# Machine-learning estimates for known or invented materials

formula  space group  system  method  remark  transition level ε(-1/0) measured from the VBM [eV]
tetragonal Al1 Hf2 Pd2 Sb1  I-42d, No. 122  Si_{Sb}  ML-r2SCAN with HSE06 band edges  further charges may be stable  0.0
BaCu2Se2  Pnma  Na on Ba's site  ML-r2SCAN with HSE06 band edges  further charges may be stable  0.0
tetragonal As2 Be1 Si1  I-42d, No. 122  Ge_{As}  ML-r2SCAN with HSE06 band edges  further charges may be stable  0.4
Na3ScAs2Se6  C2/m  C on As's site  ML-r2SCAN+rVV10 with HSE06 band edges  further charges may be stable  0.4
rhombohedral Fe1 Ga1 O3  R-3c, No. 167  Be_{Fe}  ML-r2SCAN with HSE06 band edges  further charges may be stable  1.0
orthorhombic Bi1 Mg1 Sb1 Sr2  Cmc21, No. 36  Ta_{Bi}  ML-r2SCAN+rVV10 with HSE06 band edges  further charges may be stable  0.7
monoclinic As3 Ge2 Si1  C2/m, No. 12  Fe_{As}  ML-HSE  further charges may be stable  0.4
tetragonal Fe1 Ni1 Sb2 Ti2  I-42d, No. 122  Cr_{Sb}  ML-r2SCAN with HSE06 band edges  further charges may be stable  0.6